Surrogate-model predictions

Compound & Theory & Remark & W_sep [J/m2] \\
\hline
I4/mmm In (110)/R-3m BaGeF6 (11-20) & ML-estimated r2SCAN+rVV10 & this method failed a lab check: work of separation & 0.28 \\